{"compound": "Ag (111) deposited on Mg2SiO4 (100)", "method": "ML-r2SCAN+rVV10 with HSE06 band edges", "E_c − E_F at the interface [eV]": 3.73}
{"compound": "CuPd (110) deposited on La-ended La2SiO5 (010)", "method": "ML-r2SCAN+rVV10 with HSE06 band edges", "E_c − E_F at the interface [eV]": 2.89}
{"compound": "V (110) deposited on corundum-structured In2O3 (0001)", "method": "ML-r2SCAN+rVV10 with HSE06 band edges", "E_c − E_F at the interface [eV]": -0.74}
{"compound": "TiN (001) deposited on CaTiO3 (100)", "method": "ML-r2SCAN+rVV10 with HSE06 band edges", "E_c − E_F at the interface [eV]": 0.07}
{"compound": "TiAl(101) on PbF2(110) (fluorite structure)", "method": "ML-r2SCAN+rVV10 with HSE06 band edges", "E_c − E_F at the interface [eV]": 2.00}
{"compound": "K(110) on SiO2(001) (α-cristobalite structure)", "method": "ML-r2SCAN+rVV10 with HSE06 band edges", "E_c − E_F at the interface [eV]": 2.20}
{"compound": "CuZn(110) on KBr(110) (rock salt structure)", "method": "ML-r2SCAN+rVV10 with HSE06 band edges", "E_c − E_F at the interface [eV]": 2.64}
{"compound": "CuAu (101) deposited on Sr2TiO4 (001)", "method": "ML-r2SCAN+rVV10 with HSE06 band edges", "E_c − E_F at the interface [eV]": 1.23}
{"compound": "Zn (0001) deposited on Y2Si2O7 (110)", "method": "ML-r2SCAN+rVV10 with HSE06 band edges", "E_c − E_F at the interface [eV]": 2.40}
{"compound": "In(101) on LiCl(110) (rock salt structure)", "method": "ML-r2SCAN+rVV10 with HSE06 band edges", "E_c − E_F at the interface [eV]": 3.70}
{"compound": "TiN (001) deposited on polar orthorhombic hafnia-structured HfO2 (100)", "method": "ML-r2SCAN+rVV10 with HSE06 band edges", "E_c − E_F at the interface [eV]": 1.58}
{"compound": "Os (0001) deposited on LaScO3 (001)", "method": "ML-r2SCAN+rVV10 with HSE06 band edges", "E_c − E_F at the interface [eV]": 2.51}